Machine-learning estimates, not calculations

4H-SiC [P63mc], Br on Si's site next to Ga on Si's site by ML-predicted HSE06 => binding energy (positive if they attract) (between neutral defects) 2.67 eV
β-Si3N4 [P63/m], Sb on Si's site next to Zn on Si's site by ML-HSE06 => binding energy (positive if they attract) (Fermi level at the conduction band's bottom) -1.52 eV
wurtzite GaN, V_{N}–V_{N} center by ML-predicted HSE06 => binding energy (positive if they attract) (v_N(0) + v_N(0) → v_N–v_N(0)) 1.07 eV
2H-WSe2 [P63/mmc], Hf on W's site next to La on W's site by ML-HSE06 => binding energy (positive if they attract) (Hf_W(-1) + La_W(-1) → Hf_W–La_W(-2)) 0.13 eV
cubic BAs [F-43m], Hf on B's site next to N on As's site by ML-predicted HSE06 => binding energy (positive if they attract) (between neutral defects) 1.89 eV
ferroelectric orthorhombic HfO₂, Si_{Hf}–Mo_{Hf} center by ML-HSE06 => binding energy (positive if they attract) (Mo_Hf(-6) + Si_Hf(-2) → Mo_Hf–Si_Hf(-8)) -0.97 eV
cubic GaSb, S_{Sb}–Ga_{Sb} center by surrogate HSE06 => binding energy (positive if they attract) (Ga_Sb(-1) + S_Sb(+1) → Ga_Sb–S_Sb(0)) 0.37 eV
zinc-blende ZnSe [F-43m], O on Se's site next to interstitial Li by ML-HSE06 => binding energy (positive if they attract) (O_Se(0) + Li_i(+1) → O_Se–Li_i(+1)) 0.16 eV
c-Si, Liᵢ–Hᵢ center by estimated HSE06 => binding energy (positive if they attract) (Fermi level at mid-gap) 0.64 eV
alpha-quartz SiO₂ [P3₂21], V_{Si}–B_{Si} center by ML-predicted HSE06 => binding energy (positive if they attract) (B_Si(-1) + v_Si(-4) → B_Si–v_Si(-5)) -2.08 eV
β-Ga2O3 [C2/m], Ag on Ga's site next to S on O's site by estimated HSE06 => binding energy (positive if they attract) (Fermi level at mid-gap) 1.28 eV
hafnon (HfSiO₄), S_{O}–C_{O} center by surrogate HSE06 => binding energy (positive if they attract) (C_O(+2) + S_O(0) → C_O–S_O(+2)) 1.96 eV